Within ML-r2SCAN+rVV10, the zinc fluoride (100) [P4_2/mnm]/lithium iodide (100) [Fm-3m] interface (remark: this method failed a lab check) is found to have a work of separation of 0.57 J/m².
Within ML-r²SCAN, mercury dissolved at low concentration in titanium (Ti) (space group P6_3/mmc) is found to have a heat of solution from its element of -0.17 eV.
Within ML-HSE, the cesium iron copper oxide Cs2Fe15Cu2O20 (space group P1) is found to have an estimated band gap of 1.66 eV.
a CrCa8Ge7O24(001) slab (space group P-1) was studied in ML-r²SCAN, where its ionization potential equals 4.86 eV.
non-crystalline Mn0.25Si0.75 (ρ = 2.414 g/cm³) was studied in ML-r2SCAN+rVV10 (remark: a learned potential made the glass), where its formation energy equals 0.13 eV/atom.
Re in the Ti matrix (T = 600 K) was studied in ML-r²SCAN, where its free energy of segregation to grain boundaries equals -0.44 eV.
Within ML-r2SCAN+rVV10, P6/mmm ThNi2(10-10) on I-42d MgGeP2(001) (remark: this method failed a lab check) is found to have a work of separation of 3.67 J/m².
a scandium arsenide/gallium arsenide (110) Schottky junction was studied in ML-r²SCAN, where its interface energy equals 0.83 J/m².
Within ML-r2SCAN+rVV10 with HSE06 band edges, a tungsten(110) contact to 1L zirconium diselenide (remark: this method failed a lab check) is found to have an electron barrier of 0.37 eV.
a ZnNa2GeSe4(20-1) slab (space group C2) was studied in ML-r2SCAN+rVV10, where its surface energy equals 0.37 J/m2.
β-(AlxGa1−x)2O3 (x = 0.25)/β-AlInxGa1−xO3 (x = 0.5) grown on β-Al0.25In0.25Ga1.5O3(001) was studied in an ML model of a dielectric-dependent hybrid + spin-orbit coupling (remark: this method failed a lab check), where its electron barrier from the first layer into the second equals -0.15 eV.
a HfRh/zinc oxide (000-1) Schottky junction was studied in ML-r²SCAN, where its interface energy equals -3.43 J/m².
A neutral missing O atom (v_O) in SnBaTeO6 (space group P312) (O-rich limit) was studied in ML-r²SCAN, where its formation energy equals 3.06 eV.
Within ML-GW (G0W0 from r2SCAN), the scandium copper sulfide ScCuS2 (space group P2_1/c) is found to have an estimated band gap of 1.65 eV.
Within ML-r2SCAN+U+rVV10, the (100) surface of Ba2Th2Mg2Ti2FeO14 (space group P-1) is found to have an ionization potential of 5.40 eV.
non-crystalline Se70As22Ge8 was studied in ML-r2SCAN with HSE06's shift (remark: a learned potential made the glass; this method failed a lab check), where its estimated Tauc gap equals 1.61 eV.
Ba2Pd3ZnSb4 (space group P-4m2) was studied in ML-r2SCAN+rVV10, where its plasma frequency equals 3.63 eV.
Within ML-r²SCAN, a C15 Ir2Yb(331) slab is found to have a surface energy of 2.12 J/m2.
Within ML-r²SCAN, MgAg on CdSe(0001) is found to have an interface energy of -0.46 J/m².
a sodium/diamond(111) Schottky junction was studied in ML-r²SCAN, where its interface energy equals 3.88 J/m².
Within ML-HSE06 + spin-orbit coupling, In0.875Ga0.125As/In0.625Ga0.375P on GaAs(001) (remark: this method failed a lab check) is found to have an electron barrier from the first layer into the second of 0.63 eV.
Within ML-r2SCAN+rVV10 with HSE06 band edges, Re(0001) on SnO2(110) (rutile structure) is found to have an electron barrier of -0.14 eV.
I4/mcm Ir3Si(101) on P63/mmc MoS2(0001) was studied in ML-r2SCAN+rVV10 with HSE06 band edges (remark: this method failed a lab check), where its electron barrier equals 0.63 eV.
a nickel diarsenide/aluminum nitride (0001) Schottky junction was studied in ML-r2SCAN with HSE06 band edges (remark: this method failed a lab check), where its electron barrier equals 2.16 eV.
Within ML-r²SCAN, Sc4Zn5Ga3Rh6 (space group Imm2) is found to have a bulk modulus of 135 GPa.
Within ML-r²SCAN, Mg8In6HgAu2 (space group Cccm) is found to have a formation energy of -0.26 eV/atom.
Within ML-HSE, a (010) slab of rubidium zinc chloride (Rb2ZnCl4) (space group Pna2_1) (from the bulk band edges) is found to have an ionization potential of 7.48 eV.
Within ML-r2SCAN+rVV10, P-62m Pt2Ge(10-10) on Fm-3m CaF2(111) (remark: this method failed a lab check) is found to have a work of separation of 0.44 J/m².
Within ML-r2SCAN+rVV10, amorphous Ba74Zr26 oxynitride with 50% N (remark: a learned potential made the glass) is found to have a density of 5.24 g/cm³.
Within ML-r²SCAN, Nb7Fe intermetallic (space group I4/mmm) is found to have a plasma frequency of 5.25 eV.
Mg2ZrO4 (space group Pnma) was studied in ML-r²SCAN, where its bulk modulus equals 141 GPa.
Within ML-r2SCAN+rVV10, Ag2ScLaSr2Se3S3 (space group P2_1/c) is found to have a hole mass of 0.77 m_e.